Estimated by a model fitted to DFT

formula  symmetry  system  theory  migration barrier [eV]
monoclinic hafnium dioxide  P2₁/c  interstitial Si diffusion, charge state 0  surrogate DFT-HSE06  2.15
θ-aluminium oxide  C2/m  interstitial Mo diffusion, charge state +3  estimated DFT-r2SCAN  1.6
diamond-cubic germanium  Fd3̄m  interstitial Ni diffusion, charge state +2  surrogate DFT-r2SCAN  0.41
zinc blende cadmium(II) telluride  F4̄3m  F–vacancy pair moving on the Te sublattice, charge state +3  ML-estimated DFT-r2SCAN  1.15
zinc blende gallium monophosphide  F4̄3m  interstitial La diffusion, charge state +3  surrogate DFT-r2SCAN  1.58
fluorite-type calcium difluoride  Fm3̄m  interstitial In diffusion, charge state +3  ML-predicted DFT-r2SCAN  2.34
YF3  Pnma  S migration by the vacancy mechanism, orthorhombic, on F's site, paired with a vacancy of F, charge -2  surrogate DFT-r2SCAN  2.18
bulk 2H-tungsten(IV) selenide  P6₃/mmc  interstitial Ta diffusion, charge state +2  ML-predicted DFT-HSE06  1.82
rhombohedral lanthanum aluminum oxide  R3̄c  interstitial Sb diffusion, charge state +3  ML-predicted DFT-HSE06  1.74
3C-carborundum  F4̄3m  interstitial Sn diffusion, charge state +1  estimated DFT-r2SCAN  3.18
rock salt magnesium monoxide  Fm3̄m  interstitial Ti diffusion, charge state +3  ML-estimated DFT-r2SCAN  1.77
cuprite dicopper oxide  Pn3̄m  interstitial Co diffusion, charge state +3  ML-estimated DFT-r2SCAN  0.76
β-gallia  C2/m  Ta–vacancy pair moving on the Ga sublattice, charge state -1  ML-DFT-HSE06  2.82
wurtzite beryllium monoxide  P6₃mc  interstitial Lu diffusion, charge state +1  surrogate DFT-HSE06  1.74
zinc blende ZnSe  F4̄3m  C–vacancy pair moving on the Se sublattice, charge state 0  surrogate DFT-HSE06  2.04
Co  P63/mmc  Be migration by the vacancy mechanism, hcp, on Co's site, paired with a vacancy of Co  ML-predicted DFT-r2SCAN  0.68